Machine-learning estimates, not calculations

crystal & functional & remark & ideal work of separation [J m⁻²] \\
\hline
film of Sn (100) (I4$_1$/amd) on SrZnO$_2$ (001) (Pnma) & ML-predicted r²SCAN+rVV10 & this method failed a lab check: work of separation & 1.26 \\
film of Nb$_5$Se$_4$ (110) (I4/m) on TbHg (100) (Pm-3m) & ML-predicted r²SCAN+rVV10 & - & 1.96 \\
Pm-3m LaZn(100) on P63/mmc Hf(10-10) & ML-predicted r²SCAN+rVV10 & - & 2.9 \\
film of PdSi (101) (Pnma) on CaHBr (001) (P4/nmm) & ML-predicted r²SCAN+rVV10 & this method failed a lab check: work of separation & 0.32 \\
film of Au (111) (Fm-3m) on Hf$_2$Si (101) (I4/mcm) & ML-predicted r²SCAN+rVV10 & - & 3.56 \\
V (110) deposited on ZrN (001) & ML-predicted r²SCAN+rVV10 & this method has passed no lab check, and failed one on pairs that react & 3.3 \\
Pm-3m RuAl(100) on Fddd TiSi2(111) & ML-predicted r²SCAN+rVV10 & - & 5.59 \\
Cr(110) on Na2O(110) (antifluorite structure) & ML-predicted r²SCAN+rVV10 & this method failed a lab check: a work of adhesion's change between two substrates & 1.54 \\
film of PdSi (101) (Pnma) on Sr$_4$P$_2$O (110) (I4/mmm) & ML-predicted r²SCAN+rVV10 & this method failed a lab check: work of separation & 1.15 \\
RuAl (110) deposited on Ta-terminated Ta$_2$N (0001) & ML-predicted r²SCAN+rVV10 & this method has passed no lab check, and failed one on pairs that react & 5.44 \\
film of SrAg$_5$ (0001) (P6/mmm) on Ta$_2$O$_5$ (100) (C2/c) & ML-predicted r²SCAN+rVV10 & this method failed a lab check: work of separation & 1.17 \\
Al$_3$Sc (111) deposited on Sr-terminated SrMoO$_3$ (001) & ML-predicted r²SCAN+rVV10 & this method has passed no lab check, and failed one on pairs that react & 1.04 \\